According to ML-r²SCAN+rVV10, MgSn2Sb2 (I41/amd, #141) has an estimated E_gap of 0.00 eV.
At the ML-r²SCAN level, Ti4Fe6WSi (P-3m1, #164) shows an estimated E_gap of 0.00 eV.
At the ML-rev-vdW-DF2 level, GeSi2N4 (R-3m) shows an estimated E_gap of 2.54 eV.
At the ML-r²SCAN level, TiLiAl2 (F-43m, #216) shows an estimated E_gap of 0.00 eV.
At the ML-PBEsol level, Ca9Mg4Ni (P63/mmc, #194) shows an estimated E_gap of 0.00 eV.
According to ML-r²SCAN, ordered AgGa0.5Al0.5S2 (I-4, #82) has an estimated E_gap of 2.03 eV.
According to ML-r²SCAN+rVV10, CaMg2P2 (P-3m1, #164) has an estimated E_gap of 1.76 eV.
At the ML-r²SCAN level, NiInGe (Cmce, #64) shows an estimated E_gap of 0.00 eV.